# Predictions of a model fitted to DFT for materials that may not exist

At the ML-r2SCAN+rVV10 level, Ti3Se4(10-10) on a cubic SrZrO3(100) substrate (remark: this method failed a lab check) shows a work of separation of 1.57 J/m².

At the ML-r2SCAN+rVV10 level, the Sb(0001)/ML ZrS2 contact shows a unrelaxed work of separation of 0.28 J/m².

According to ML-DFT-r2SCAN, crystalline W3YN4 on amorphous Al2O3 (remark: a learned potential made the glass; this method failed a lab check) has an effective work function of 4.08 eV.

According to ML-r2SCAN+rVV10, a (120)-oriented CaIn4Sb4S surface (I-4) has an ionization potential of 4.78 eV.

At the ML-r2SCAN+rVV10 level, Pt3Sn(111) on top of Si3N4(0001) (β-silicon nitride type) (remark: this method failed a lab check) shows a work of separation of 1.98 J/m².

At the ML-DFT-r2SCAN level, Zr_Al in AlN (P6_3mc) (remark: further charges may be stable) shows a transition level above valence band (+1/0) of 4.54 eV.

According to ML-r2SCAN+rVV10, RbKCuAs (P2_1/m) has a predicted band gap of 1.22 eV.

According to ML-r2SCAN with HSE06's shift, amorphous Ge37Si16S47 (remark: a learned potential made the glass; this method failed a lab check) has a predicted Tauc gap of 1.05 eV.

According to ML-DFT-r2SCAN, Nb3Fe2Si (Fd-3m) has a resistivity at 300 K of 187 μΩ cm.

At the ML-DFT-r2SCAN level, NaSr2WO6 (R3) shows an electron effective mass of 10.0 m_e.

According to ML-r2SCAN+rVV10, amorphous Sn46Ga41Zn13 oxide (remark: a learned potential made the glass) has a Young's modulus of 125 GPa.

At the ML-DFT-r2SCAN level, the amorphous SiO2/FeMo interface (remark: a learned potential made the glass; this method failed a lab check) shows an effective work function of 4.11 eV.